Surrogate-model predictions

| Compound | Method | Remark | Work of separation [J/m^2] |
|---|---|---|---|
| Cu(001) on a HfSi2(111) (C49 type) substrate | surrogate r2SCAN+rVV10 | this method has passed no lab check, and failed one on pairs that react | 3.12 |
| monoclinic HfSe3(001)/rhombohedral LaAlO3(11-20) junction | surrogate r2SCAN+rVV10 | - | 0.42 |
| tetragonal MgH2(110)/hexagonal Sc2O2S(0001) junction | surrogate r2SCAN+rVV10 | - | 0.76 |
| 3C-Ag(111)/hexagonal SrAg5(10-10) junction | surrogate r2SCAN+rVV10 | - | 1.83 |
| cuprite Cu2O(111)/hexagonal perovskite Ba5Ta4O15(0001) junction | surrogate r2SCAN+rVV10 | - | 0.74 |
| Pm-3m Fe4N(110) on Cmmm Ta5B6(010) | surrogate r2SCAN+rVV10 | - | 5.43 |
| orthorhombic Ni3B(011)/cubic K2Pt(110) junction | surrogate r2SCAN+rVV10 | this method failed a lab check: work of separation | 1.96 |
| tetragonal TaMoN(001)/ferroelectric orthorhombic HfO2(110) junction | surrogate r2SCAN+rVV10 | this method failed a lab check: work of separation | 1.68 |
| cubic Sr3SnO(100)/monoclinic HfSe3(001) junction | surrogate r2SCAN+rVV10 | this method failed a lab check: work of separation | 1.61 |
| P63/mmc Zr(0001) on Pm-3m TiRe(100) | surrogate r2SCAN+rVV10 | - | 5.67 |
| P63mc CdBr2(0001) on F-43m GaN(111)A | surrogate r2SCAN+rVV10 | - | 0.88 |
| tetragonal Sr2TiO4(001)/β-ThCl4(001) junction | surrogate r2SCAN+rVV10 | - | 0.89 |
| hexagonal Nb4AlC3(0001)/tetragonal Hf2Ge(211) junction | surrogate r2SCAN+rVV10 | - | 4.18 |
| hexagonal VP(10-10)/cubic CaS(100) junction | surrogate r2SCAN+rVV10 | this method failed a lab check: work of separation | 0.39 |
| R-3m TlErS2(0001) on P63/m Si3N4(0001) | surrogate r2SCAN+rVV10 | - | 0.65 |
| Fm-3m Pd(111) on Pm-3n Mo3Ga(100) | surrogate r2SCAN+rVV10 | - | 4.55 |
| Pnma PtGe(101) on F-43m CdTe(110) | surrogate r2SCAN+rVV10 | this method failed a lab check: work of separation | 1.08 |
| monoclinic NbTe2(20-1)/monoclinic PbTi3O7(001) junction | surrogate r2SCAN+rVV10 | this method failed a lab check: work of separation | 0.45 |
| Pm-3n Mo3Ge(111) on P6/mmm YGa2(0001) | surrogate r2SCAN+rVV10 | - | 3.88 |
| Cu3Au(111) on VSi-ended V3Si(001) (A15 structure) | surrogate r2SCAN+rVV10 | this method has passed no lab check, and failed one on pairs that react | 3.51 |
| NaCl-type TbAs(100)/tetragonal HfSiS(001) junction | surrogate r2SCAN+rVV10 | - | 0.52 |
| Im-3m Nb(110) on P4/mmm TaRu(101) | surrogate r2SCAN+rVV10 | - | 4.63 |
| cubic Sr3SnO(100)/cubic Laves phase NdMg2(111) junction | surrogate r2SCAN+rVV10 | - | 1.42 |
| cubic LaS(100)/antiferroelectric PbZrO3(001) junction | surrogate r2SCAN+rVV10 | this method failed a lab check: work of separation | 2.08 |
| cubic TiC(100)/rhombohedral KLaS2(0001) junction | surrogate r2SCAN+rVV10 | this method failed a lab check: work of separation | 0.31 |
| trigonal BaSb2O6(11-20)/chalcopyrite AgAlTe2(110) junction | surrogate r2SCAN+rVV10 | - | 1.15 |
| orthorhombic Na3AgO2(001)/hexagonal ZnO(11-20) junction | surrogate r2SCAN+rVV10 | - | 1.33 |
| cubic Na2S(111)/rhombohedral In6WO12(0001) junction | surrogate r2SCAN+rVV10 | - | 0.52 |
| Tl(0001) on CaTiO3(001) (orthorhombic perovskite structure) | surrogate r2SCAN+rVV10 | this method failed a lab check: a work of adhesion's change between two substrates | 0.45 |
| C11b TaNi2(001)/trigonal Ti6O(10-10) junction | surrogate r2SCAN+rVV10 | - | 4.71 |
| Fe2P-type Pd2Si(10-10)/monoclinic Ta2Se3(10-1) junction | surrogate r2SCAN+rVV10 | - | 1.05 |
| orthorhombic CuTe(001)/cubic perovskite RbCaF3(100) junction | surrogate r2SCAN+rVV10 | this method failed a lab check: work of separation | 0.21 |